compound	theory	remark	result
NaTaO₃/KTa₀.₅Sb₀.₅O₃ heterostructure, pseudomorphic on KTa₀.₂₅Sb₀.₇₅O₃(001)	an ML model of a dielectric-dependent hybrid + spin-orbit coupling	this method failed a lab check	valence band offset ΔEv (positive if lower in KTa₀.₅Sb₀.₅O₃) 0.34 eV
K0.5Na0.5Ta0.75Nb0.25O3/BaZr0.5Ge0.5O3 on LaAlO3(001)	an ML model of a dielectric-dependent hybrid + spin-orbit coupling	this method failed a lab check	valence band offset ΔEv (positive if lower in BaZr₀.₅Ge₀.₅O₃) -0.03 eV
Ba₀.₅Pb₀.₅HfO₃/Ca₀.₅Pb₀.₅ZrO₃ heterostructure, pseudomorphic on LaScO₃(001)	an ML model of a dielectric-dependent hybrid + spin-orbit coupling	this method failed a lab check	valence band offset ΔEv (positive if lower in Ca₀.₅Pb₀.₅ZrO₃) -0.60 eV
SrHf0.5Sn0.5O3/YInO3 on Ba0.5Pb0.5Hf0.75Sn0.25O3(001)	an ML model of a dielectric-dependent hybrid + spin-orbit coupling	this method failed a lab check	valence band offset ΔEv (positive if lower in YInO₃) -0.73 eV
β-Al₀.₂₅In₀.₂₅Ga₁.₅O₃/β-(Al₀.₇₅Ga₀.₂₅)₂O₃ heterostructure, pseudomorphic on β-Al₁.₅In₀.₅O₃(010)	an ML model of a dielectric-dependent hybrid + spin-orbit coupling	this method failed a lab check	valence band offset ΔEv (positive if lower in β-Al₁.₅Ga₀.₅O₃) 0.17 eV
AgNbO₃/PbHf₀.₇₅Ti₀.₂₅O₃ heterostructure, pseudomorphic on BaSn₀.₅Ge₀.₅O₃(001)	an ML model of a dielectric-dependent hybrid + spin-orbit coupling	this method failed a lab check	valence band offset ΔEv (positive if lower in PbHf₀.₇₅Ti₀.₂₅O₃) -0.13 eV
β-(Al₀.₂₅Ga₀.₇₅)₂O₃/β-Lu₂O₃ heterostructure, pseudomorphic on β-Ga₂O₃(2̄01)	an ML model of a dielectric-dependent hybrid + spin-orbit coupling	this method failed a lab check	valence band offset ΔEv (positive if lower in β-Lu₂O₃) -0.67 eV
β-(Al₀.₂₅Ga₀.₇₅)₂O₃/β-Al₀.₅In₀.₅GaO₃ heterostructure, pseudomorphic on β-Ga₂O₃(2̄01)	an ML model of a dielectric-dependent hybrid + spin-orbit coupling	this method failed a lab check	valence band offset ΔEv (positive if lower in β-Al₀.₅In₀.₅GaO₃) -0.42 eV
β-Al₀.₅In₀.₅GaO₃/β-Al₀.₅In₀.₂₅Ga₁.₂₅O₃ heterostructure, pseudomorphic on β-Al₀.₂₅In₀.₂₅Ga₁.₅O₃(2̄01)	an ML model of a dielectric-dependent hybrid + spin-orbit coupling	this method failed a lab check	valence band offset ΔEv (positive if lower in β-Al₀.₅In₀.₂₅Ga₁.₂₅O₃) 0.22 eV
PbTiO₃/Na₀.₅Ag₀.₅TaO₃ heterostructure, pseudomorphic on Na₀.₅Ag₀.₅TaO₃(001)	an ML model of a dielectric-dependent hybrid + spin-orbit coupling	this method failed a lab check	valence band offset ΔEv (positive if lower in Na₀.₅Ag₀.₅TaO₃) 0.68 eV
BaZrO₃/Ca₀.₅Pb₀.₅ZrO₃ heterostructure, pseudomorphic on SrZr₀.₅Hf₀.₅O₃(001)	an ML model of a dielectric-dependent hybrid + spin-orbit coupling	this method failed a lab check	valence band offset ΔEv (positive if lower in Ca₀.₅Pb₀.₅ZrO₃) -1.35 eV
β-(Al₀.₁₂₅Ga₀.₈₇₅)₂O₃/β-AlScO₃ heterostructure, pseudomorphic on β-Al₀.₇₅Ga₁.₂₅O₃(001)	an ML model of a dielectric-dependent hybrid + spin-orbit coupling	this method failed a lab check	valence band offset ΔEv (positive if lower in β-AlScO₃) 0.10 eV